Rough figures, taken from calculations and perturbed at random.

Going by approximate r2SCAN (Ansatz, relaxing), the segregation energy per defect for a (11-22) grain boundary in Ru with S for its roomy atom should be -1.21 eV.
Approximate r2SCAN segregation energy (from the interior of AlN) for Cl_i at the AlN/GaN(0001) heterointerface (2.85×10¹⁴ per cm²): about -0.4 eV.
[approximate HSE06] The transition level below conduction band (+4/0) for the complex formed by P on the N site and Cd on the Ga site in GaN (remark: Cd_Ga–P_N(+4) can rearrange into a lower defect; Cd_Ga–P_N(+4) may not be converged; Cd_Ga–P_N can rearrange into a lower defect) is 2.83 eV.
With approximate r2SCAN, the segregation energy at the deepest site for Au in the Mo matrix (T = 750 K) is -1.36 eV.
Approximate r2SCAN predicts the migration barrier (in all three dimensions) for F interstitial migration in 3C-SiC (q = -1) (remark: At the lowest form or the saddle a carrier is only weakly bound, and spreads over much of the supercell; At the highest saddle the closed shell isn't the lowest electronic state) to be 2.41 eV.
Here the binding energy (positive if they attract) (between neutral defects) for the complex formed by Nb on the Zr site and N on the O site in m-ZrO2 is given by approximate HSE06 as about 2.98 eV.
If you need the partition energy (inside Si0.5Ge0.5 less inside Si) for H as an interstitial at the interface of Si0.5Ge0.5 on Si(110) (1.19×10¹⁴ per cm²) (remark: the alloy is an ordered stand-in), approximate r2SCAN gives 0.1 eV.
The approximate r2SCAN+rVV10 with HSE06 band edges data give the electron barrier for cubic Mo3Ge(110) on trigonal SiO2(01-11) (remark: this method failed a lab check: a barrier's change between two metals on one substrate) as 3.33 eV.
For the metastable transition level below conduction band (-1/-2) for the complex formed by a Zn vacancy and Na on the Zn site in cubic ZnS (remark: Na_Zn–v_Zn can rearrange into a lower defect), the approximate HSE06 value is about 1.7 eV.
Checked the approximate r2SCAN free energy of segregation to grain boundaries for K in the Pt matrix (T = 800 K) and got about -1.11 eV.
If approximate r2SCAN is used for the complex formed by H in an interstitial position and Li on the Ga site in beta-Ga2O3 (remark: the host may rearrange around Li_Ga–H_i(+2)), the resulting transition level above valence band (+2/+1) is about -0.74 eV.
In the approximate HSE06 description of V_Si-mediated As_Si diffusion in Si (q = 0, unpaired electrons: 1), the migration barrier (in all three dimensions) is 1.54 eV.
The approximate r2SCAN data give the lowest energy found relative to the nearest pair (charge +1, 4.47 Å apart) for the complex formed by Si on the Ga site and Al on the Ga site in β-Ga2O3 (C2/m) as about -0.03 eV.
